# A fitted model's guesses for known or invented materials

Cr2Ca6Li6As2Se11 (space group P1) by ML-r²SCAN → shear modulus 23.1 GPa